Wherever a method is named below, the value is a machine-learned estimate of what it would give, not a calculation or measurement. Some random noise has been added.

ML-predicted r2SCAN+rVV10 relaxed work of separation (cost per unit area of detaching the film, with the impurity on the more favourable face) for In(101) on B-type pentoxide-type Ta2O5(111) with H at a coverage of 1/3 ML between them (remark: this method failed a lab check: a work of adhesion's change between two substrates): 0.6 J/m2.
With ML-predicted r2SCAN, the interfacial work of separation (both surfaces relaxed, impurity retained by the one that binds it more strongly) for an overlayer of Rh(111) on LiGaO2(010) (β-NaFeO2 structure) with Mg at a dose of 8.7e14 cm^-2 at the buried interface (remark: not checked against measurements) is 1.94 J/m².
The ML-predicted r2SCAN number for the relaxed adhesion energy (work per area to split the interface, minimized over which surface keeps the impurity) of the TiN(001)/α-MoB-type WB(112) interface after the addition of 2.6e14 C atoms per square centimetre (remark: not checked against measurements) is 0.95 J/m².
ML-predicted r2SCAN+rVV10 separation energy per unit area (after relaxation, impurity kept on the side that minimizes the energy) for TiN(001) bonded to Ru-ended RuSi(111) (caesium chloride structure) with 13.0 atoms of S per square nanometre in between (remark: this method has passed no lab check, and failed one on pairs that react): about 1.0 J/m².
Here the work of separation for an interface holding Mg at a dose of 1.1e15 cm^-2 between Pb(001) and RuSi(110) (caesium chloride structure) (remark: not checked against measurements) is given by ML-predicted r2SCAN as 1.2 J/m2.
ML-predicted r2SCAN+rVV10 | the Cu(111)/lithium niobate-type LiTaO3(10-10) stack with a sheet density of 6.4e14 B atoms per cm² between the layers (remark: this method failed a lab check: a work of adhesion's change between two substrates) | relaxed work of separation (impurity left on the energetically preferred surface) | 1.5 J/m2
[ML-predicted r2SCAN] The film-substrate work of separation (including relaxation, with the impurity remaining on the surface where it is more stable) for a film of Ta(110) on HfC(001) (rock salt structure) with C at an areal density of 13.1 nm^-2 at the interface (remark: not checked against measurements) is 2.2 J/m2.
For a system consisting of Au(111) on Pd-ended delafossite-type PdCoO2(0001) with O at a dose of 4.2e14 cm^-2 where the two meet (remark: this method has passed no lab check, and failed one on pairs that react), the ML-predicted r2SCAN+rVV10 relaxed work of separation is 1.9 J/m².
The ML-predicted r2SCAN+rVV10 number for the relaxed film-substrate work of separation of Ta(110)/corundum-type Al2O3(11-20) with N at 4.2 atoms per nm² between film and substrate (remark: this method failed a lab check: a work of adhesion's change between two substrates) is about 2.5 J/m2.
